Machine-learning estimates, not calculations

formula; method; remark; result
tetragonal BaHI (001) on cubic BaSe (100); ML-r²SCAN+rVV10; -; separation work 0.3 J m-2
B2 ErMg (100) on tetragonal Sn (100); ML-r²SCAN+rVV10; -; separation work 2.4 J m-2
orthorhombic SrSn (010) on cubic Ir (100); ML-r²SCAN+rVV10; -; separation work 2.7 J m-2
tetragonal ZrSiSe (001) on cubic In₂O₃ (100); ML-r²SCAN+rVV10; this method failed a lab check: work of separation; separation work 1 J m-2
I4/m Ti4O5(101) on P63/mmc Zr(0001); ML-r²SCAN+rVV10; -; separation work 3.3 J m-2
hexagonal Dy (101̄0) on cubic Nb₃Sn (110); ML-r²SCAN+rVV10; -; separation work 3.1 J m-2
Ca (111)/Ta-terminated TaN (101̄1) (tungsten carbide structure) interface; ML-r²SCAN+rVV10; this method has passed no lab check, and failed one on pairs that react; ideal work of separation (W_sep) 2.3 J m-2
hexagonal Tc (101̄1) on palmierite-type Ba₃P₂O₈ (0001); ML-r²SCAN+rVV10; this method failed a lab check: work of separation; separation work 0.8 J m-2
Fm-3m Ca(100) on Fm-3m NaBr(100); ML-r²SCAN+rVV10; this method failed a lab check: work of separation; separation work 0.2 J m-2
tetragonal SrGa₄ (112) on tetragonal PdS (001); ML-r²SCAN+rVV10; this method failed a lab check: work of separation; separation work 2.2 J m-2
tetragonal MnIr (101) on MAX-phase Ti₂AlN (0001); ML-r²SCAN+rVV10; -; separation work 4.9 J m-2
tetragonal MgAs₄ (101) on cubic SrTiO₃ (100); ML-r²SCAN+rVV10; -; separation work 0.9 J m-2